Crystal	Space group	System	Theory	Remark	Result
Sc3Ti9Al5N16	I41/acd	-	ML-DFT (r2SCAN)	-	direction-averaged coefficient of linear thermal expansion (CLTE) at 300 K 7 ppm/K
amorphous Ge0.1As0.33Te0.35Se0.22	-	-	an ML model of a learned potential	-	mass density ρ_m 4.8 g/cm^3
amorphous Si0.53Hf0.39Ta0.08O2.04	-	-	ML-DFT (r2SCAN)	a learned potential made the glass	dielectric constant κ (static) 8
trigonal Ac3GeTe2	P-3m1	tellurium vacancy migration, path: the easiest	ML-r2SCAN on a learned potential's paths	-	migration energy barrier 2.2 eV
monoclinic potassium tin antimonide (K5SnSb3)	P21/c	-	ML-hybrid DFT (HSE06)	-	ion-clamped dielectric constant 6.8
orthorhombic Ba-Cu-Zn compound BaCu10Zn2	Fmmm	-	ML-DFT (r2SCAN)	-	bulk resistivity at room temperature 15 μΩ cm
amorphous Ta0.33Mg0.26Al0.25Si0.16O1.78	-	-	ML-DFT (r2SCAN)	a learned potential made the glass	E_form -3.0 eV per atom
Bi-II	-	dilute solid solution of copper	ML-r2SCAN+rVV10	-	dissolution energy from the elemental solute 1.1 eV
Rh(111) on top of baddeleyite-structured ZrO2(111)	-	-	ML-r2SCAN+rVV10	this method failed a lab check	work of separation 1.5 J m⁻²
YAs on BP(001)	-	-	ML-DFT (r2SCAN)	-	interfacial energy γ 1.3 J m⁻²
HfTi2Ba3	Cmcm	(110) surface	ML-DFT (r2SCAN)	-	E_vac − E_F 2.3 eV
monolayer h-BN on TaS2	-	-	ML-r2SCAN+rVV10 with HSE06 band edges	this method failed a lab check	E_c − E_F at the interface 4.0 eV
monoclinic Mg3Te12PdRu4	P21	-	ML-PBEsol + SOC	-	bulk resistivity at room temperature 106 μΩ cm
amorphous SiYSrOxNy (Si:Y:Sr = 46:42:12, O:N = 87:13)	-	-	ML-DFT (r2SCAN)	a learned potential made the glass	estimated electronic band gap taking tail states into account 3.8 eV
P63/mmc MoSe2(0001) on Pnma BiCuS2(001)	-	-	ML-r2SCAN+rVV10	this method failed a lab check	work of separation 0.3 J m⁻²
NaBiF4	P4/mmm	-	ML-hybrid DFT (HSE06)	-	estimated band gap 5.3 eV